Machine-learning estimates, not calculations

* monoclinic HfO2, tungsten–cobalt complex (W(Hf)–Co(i)): surrogate HSE06 pairing energy for W(Hf)^•• + Co(i)^•• → (W(Hf)–Co(i))^•••• (> 0 is attractive) -0.83 eV
* zinc-blende SiGe, potassium–tin complex (K(Si)–Sn(Ge)), an ordered alloy: surrogate HSE06 pairing energy for neutral defects (> 0 is attractive) 0.36 eV